Machine-learning estimates, not calculations

## α-Al2O3, iron substituting for aluminum next to a copper interstitial
ML-HSE06 results
remark: shallow levels aren't counted
-1/-2 charge-state transition energy above the VBM: 7.75 eV

## wurtzite AlN (P63mc), 1NN complex of a single Al vacancy with the K_Al substitutional defect
ML-estimated HSE06 results
remark: shallow levels aren't counted
thermodynamic charge transition level (-4/-5) from the valence band: 3.71 eV

## 4H-SiC (P63mc), Bi on Si's site next to vanadium (V, which isn't a vacancy) on Si's site
ML-HSE06 hybrid DFT results
remark: shallow levels aren't counted
charge-state transition level (0/2-) referenced to the VBM: 2.76 eV

## beta-Ga2O3 (C2/m), 1NN complex of the Li_i defect with a single Ni atom replacing Ga
surrogate HSE06 results
remark: shallow levels aren't counted
thermodynamic charge transition level (+2/+1) from the valence band: 0.66 eV

## quartz (SiO2) (P3221), complex of a Be_Si substitution and a copper interstitial
estimated HSE06 results
remark: shallow levels aren't counted
position of the 0/-1 level above the VBM: 2.74 eV

## polar orthorhombic HfO2, Fe on Hf's site next to Fe on Hf's site
estimated HSE06 results
remark: shallow levels aren't counted
ε(+2/+1) referenced to the valence band edge: 0.62 eV